# Predictions of a model fitted to DFT (not first-principles results)

[ML-r²SCAN+rVV10] trigonal Ho2Ag3ScTe6 in P-3m1: electron effective mass = 0.7 mₑ